At the ML model of the study of a defect (r2SCAN, against HSE06's band edges) level, Zn on V's site in YVO4 (I41/a) (remark: further charges may be stable) shows a defect's formation energy in mid-gap, under the growth that favours it of 3.5 eV.
According to ML-DFT (r2SCAN), amorphous SiO<sub>2</sub> with a Cu<sub>3</sub>La metal gate (remark: a learned potential made the glass) has a unrelaxed work of separation of 1.9 J/m².
According to ML-r2SCAN with HSE06 band edges, Cl on the O site (ClO) in monoclinic silver sulfite (P2<sub>1</sub>/c) (in the growth limit that most favours this defect) (remark: further charges may be stable) has a formation energy with Fermi level in mid gap of 1.6 eV.
According to ML-DFT (r2SCAN), monoclinic barium copper plutonium selenide Ba<sub>2</sub>Cu<sub>2</sub>PuSe<sub>5</sub> (C2/m) has a formation energy of -1.6 eV per atom.